formula  symmetry  theory  lowest volume plasmon energy Ep [eV]
Hf4MgAl4Pd15W  P3, #143  ML-r2SCAN meta-GGA  13